At the ML-r²SCAN level, the interface between ScRu and O-terminated diamond(110) shows an interfacial energy σ of -3.63 J m-2.
At the ML-r²SCAN level, the interface between Zr3Si2 and diamond(111) shows an interfacial energy σ of 3.18 J m-2.